Surrogate-model predictions

| compound | theory | remark | result |
|---|---|---|---|
| R-3m NaScO2(10-14) on Pm-3m RbCaF3(100) | estimated r2SCAN+rVV10 | - | ideal work of separation (W_sep) 1.2 J m-2 |
| Pm-3m RbAu(100) on Fm-3m CsF(100) | estimated r2SCAN+rVV10 | - | ideal work of separation (W_sep) 0.3 J m-2 |
| P-62m TaN(10-10) on Fm-3m Co(111) | estimated r2SCAN+rVV10 | - | ideal work of separation (W_sep) 3.9 J m-2 |
| Fm-3m LaH2(110) on P63/mmc K3P(10-10) | estimated r2SCAN+rVV10 | this method failed a lab check: work of separation | ideal work of separation (W_sep) 0.6 J m-2 |
| P-3m1 La2O3(0001) on C2/c MgGeO3(11-1) | estimated r2SCAN+rVV10 | - | ideal work of separation (W_sep) 1.4 J m-2 |
| N-terminated Ta2N(11−21) (ε-Fe2N type) covered by Rh(001) | estimated r2SCAN+rVV10 | this method has passed no lab check, and failed one on pairs that react | separation work 3.8 J m-2 |
| I-42d AgAlTe2(101) on F-43m TbNiSb(110) | estimated r2SCAN+rVV10 | - | ideal work of separation (W_sep) 1.1 J m-2 |
| P4/mmm TaRu(101) on F-43m ScPdSb(100) | estimated r2SCAN+rVV10 | this method failed a lab check: work of separation | ideal work of separation (W_sep) 2.6 J m-2 |